Surrogate-model predictions

Calculations on Im-3m W(110) on P42/mnm FeGa3(101) with ML-predicted r2SCAN+rVV10 (remark: this method failed a lab check: work of separation) yield a work of interfacial separation of 3.91 J m⁻². Calculations on Fm-3m Pd(100) on Pm-3m VTc(110) with ML-predicted r2SCAN+rVV10 yield a work of interfacial separation of 4.92 J m⁻². With ML-predicted r2SCAN+rVV10, we obtain for cubic SrMg(110) on an orthorhombic ThSe2(100) substrate (remark: this method failed a lab check: work of separation) a work of interfacial separation of 1.24 J m⁻². Calculations on hexagonal YGa2(0001) on a tetragonal ZrO2(001) substrate with ML-predicted r2SCAN+rVV10 (remark: this method failed a lab check: work of separation) yield a work of interfacial separation of 2.17 J m⁻². With ML-predicted r2SCAN+rVV10, we obtain for Cmcm Pd3S(001) on Cmm2 V2MoO8(010) (remark: this method failed a lab check: work of separation) a work of interfacial separation of 1.49 J m⁻². With ML-predicted r2SCAN+rVV10, we obtain for Ce(111) on WB(112) (α-MoB structure) (remark: this method has passed no lab check, and failed one on pairs that react) a work of separation (WoS) of 3.49 J m⁻². With ML-predicted r2SCAN+rVV10, we obtain for monoclinic Ni5Ge3(100) on an orthorhombic Pd2B(110) substrate a work of interfacial separation of 3.16 J m⁻². Calculations on tetragonal TiGa3(001) on a hexagonal TaSi2(10-10) substrate with ML-predicted r2SCAN+rVV10 yield a work of interfacial separation of 3.21 J m⁻². With ML-predicted r2SCAN+rVV10, we obtain for cubic NaCl(100) on a rhombohedral CdCl2(0001) substrate a work of interfacial separation of 0.17 J m⁻². Calculations on orthorhombic RuB2(100) on a cubic Ge(111) substrate with ML-predicted r2SCAN+rVV10 (remark: this method failed a lab check: work of separation) yield a work of interfacial separation of 2.22 J m⁻². Calculations on bcc W(111) on an anti-ThCr2Si2-type Gd2BiO2(103) substrate with ML-predicted r2SCAN+rVV10 yield a work of interfacial separation of 2.62 J m⁻². With ML-predicted r2SCAN+rVV10, we obtain for hexagonal Zr(10-10) on a rhombohedral RbLaO2(10-14) substrate (remark: this method failed a lab check: work of separation) a work of interfacial separation of 1.15 J m⁻².